Machine-learning estimates, not calculations

compound	case	functional	remark	(+5/+4) level measured from the valence band maximum [eV]
3C-SiC	nearest-neighbor pair of a V_C vacancy and substitutional Cl on the C sublattice	ML-estimated HSE06	shallow levels aren't counted	0.19